Within ML-r2SCAN+rVV10 shifted to the HSE06 gap, ordered CsI₀.₄Cl₀.₆ (C2/m, No. 12) is found to have a long-wavelength birefringence of 0.0048. NbAlCu (P-6m2) was studied in ML-r²SCAN, where its interband ε_2 at 0.5 eV equals 24.6. Within ML-r²SCAN, Pr₂Mn₃Sb₄O₁₂ (P1̄, No. 2) is found to have a mean acoustic wave velocity of 2.47 km s⁻¹. HfZr5C6 (C2/m) was studied in ML-r²SCAN, where its luminous transmittance T_lum for a 10 nm thin film equals 33.8 %. Within ML-r²SCAN, TlPb₄Sb₃O₁₃ (R3m, No. 160) is found to have an estimated min. direct gap of 1.51 eV. Within ML-r²SCAN, AsO₂ (P2₁/m, No. 11) is found to have a hole effective mass along the c axis of 1.92 m0. Within ML-r2SCAN+rVV10, Be₃Te₂S (Cc, No. 9) is found to have an estimated min. direct gap (incl. SOC) of 2.49 eV. Within ML-r²SCAN, La6Ag2Sn (Fmmm) is found to have an interband ε_2 at 0.5 eV of 76.